Learned estimates of DFT results for real and hypothetical materials (not calculations)

Co2FeAl(110) deposited on orthorhombic SrZrO3(010); ML-r²SCAN+rVV10 with HSE06 band edges (remark: this method failed a lab check); n-type Schottky barrier height: 2.0 eV
amorphous Al2O3-GeO2 (molar ratio 36.1:63.9); ML-r²SCAN (remark: a learned potential made the glass); per-atom formation energy: -2.6 eV/atom
bilayer RhNiTe4; ML-r²SCAN+rVV10 (remark: this method failed a lab check); separation work: 0.74 J/m2
CaTi4O8 (calcium titanium oxide) (C2/m, monoclinic), (001) facet; ML-r²SCAN+U; specific surface energy: 0.7 J/m2
amorphous Ba46Hf29Zr18Si7 oxide; ML-r²SCAN+rVV10 (remark: a learned potential made the glass); energy of formation ΔEf: -3.5 eV/atom
Ho3NiGeS7 (P6_3, hexagonal), substitutional Sb on the Ge site; ML-HSE06 (remark: further charges may be stable; 4f levels left out); E(0/-) - E_VBM: 1.3 eV
Cu-Au-In compound Cu6Au5In (Cmmm, orthorhombic); ML-r²SCAN; bare plasma frequency ωpl: 7.7 eV
YPd2Al5 (Immm); ML-r²SCAN; bare plasma frequency ωpl: 5.2 eV
Ta3Si11Ni6Ir2Pd6 (P4/mmm, tetragonal); ML-r²SCAN; compression modulus: 214 GPa
SrYTi2N4 (strontium yttrium titanium nitride) (Imma, orthorhombic), (110) facet; ML-r²SCAN; E_vac − EF: 2.0 eV
amorphous ZnO-Ga2O3-In2O3-B2O3 (molar ratio 65.8:20.8:6.7:6.7); ML-r²SCAN (remark: a learned potential made the glass); static k value: 12
Ba7ZrTi6O21 (I-4); ML-r²SCAN (remark: without LO-TO splitting); ω_max(Γ): 785 cm-1
single-layer HfS2 on a Ni(100) electrode; ML-r²SCAN+rVV10; ideal work of separation (unrelaxed): 1.8 J/m2
Ti8Al4Si2N9 (R3m, rhombohedral); ML-r²SCAN; formation energy: -1.5 eV/atom
amorphous Te76Sb18Ge6; ML-r²SCAN with HSE06's shift (remark: a learned potential made the glass; this method failed a lab check); predicted Tauc optical gap: 0.5 eV
junction between GaAsP (P content 62.5%) and In0.25Al0.75As0.5P0.5 grown on GaAs(001); ML-HSE06 + SOC (remark: this method failed a lab check); conduction-band edge of In0.25Al0.75As0.5P0.5 above that of GaAs0.375P0.625: -0.1 eV
amorphous TiO2-Ta2O5 (molar ratio 81.7:18.3); ML-r²SCAN (remark: a learned potential made the glass); static k value: 27
Ba3Te2O4 (P3m1, trigonal); ML-r²SCAN+rVV10; effective hole mass: 1.1 m₀
La5As4S (Immm, orthorhombic); ML-r²SCAN+rVV10; predicted band-gap energy: 0.0 eV
amorphous Ge30P26Te16S28; ML-r²SCAN+rVV10 (remark: a learned potential made the glass); mass density (ρ): 3.8 g cm⁻³
NiB/Si(001) metal-semiconductor junction, with interfacial Al; ML-r²SCAN with HSE06 band edges (remark: this method failed a lab check); n-type Schottky barrier height: 0.5 eV
amorphous Sb52Sc27Al21 oxide; ML-r²SCAN (remark: a learned potential made the glass); static k value: 14
CsRbNaVSe4 (Fddd, orthorhombic); ML-r²SCAN+rVV10; formation energy: -1.2 eV/atom
amorphous Ta2O5/Nb2O5-doped HfO2 (7.1 mol% Ta2O5 and 2.7 mol% Nb2O5); ML-r²SCAN with HSE06's shift (remark: a learned potential made the glass; this method failed a lab check); predicted Tauc optical gap: 4.7 eV